ML estimates for materials that may not exist.

ML-r2SCAN run on IrGa/BAs (110) Schottky contact finished: interface energy = 1.05 J/m²